Within ML-HSE06 + SOC, the junction between AlSb0.8125As0.1875 and In0.375Al0.1875Ga0.4375As, pseudomorphic on InP(110) (remark: this method failed a lab check) is found to have a hole barrier from the first layer into the second of 0.41 eV.
the junction between MgTe0.6875S0.3125 and In0.5Ga0.5As0.6875Sb0.3125, pseudomorphic on ZnTe(110) was studied in ML-HSE06 + SOC (remark: this method failed a lab check), where its hole barrier from the first layer into the second equals -1.21 eV.
Within ML-HSE06 + SOC, AlP0.9375Sb0.0625/Al0.5625Ga0.4375As on GaP(001) (remark: this method failed a lab check) is found to have a hole barrier from the first layer into the second of -0.57 eV.
Within ML-HSE06 + SOC, the junction between Al0.5625In0.4375As and Al0.875Ga0.125As0.625Sb0.375, pseudomorphic on GaAs(001) (remark: this method failed a lab check) is found to have a hole barrier from the first layer into the second of -0.36 eV.
Within ML-HSE06 + SOC, the junction between Hg0.3125Mg0.6875S0.75Se0.1875Te0.0625 and Ga0.125In0.875P, pseudomorphic on InP(001) (remark: this method failed a lab check) is found to have a hole barrier from the first layer into the second of -0.74 eV.
the junction between ZnS and Ge0.0625Si0.9375, pseudomorphic on ZnS0.6875Se0.3125(001) was studied in ML-HSE06 + SOC (remark: this method failed a lab check), where its hole barrier from the first layer into the second equals -1.37 eV.
Within ML-HSE06 + SOC, the junction between In0.0625Al0.8125Ga0.125N and Al0.8125In0.1875N, pseudomorphic on GaN(10−10) (remark: this method failed a lab check) is found to have a hole barrier from the first layer into the second of -0.16 eV.
Within ML-HSE06 + SOC, the junction between ZnS and Cd0.25Mg0.75S0.625Se0.375, pseudomorphic on Zn0.9375Cd0.0625S(001) (remark: this method failed a lab check) is found to have a hole barrier from the first layer into the second of 0.05 eV.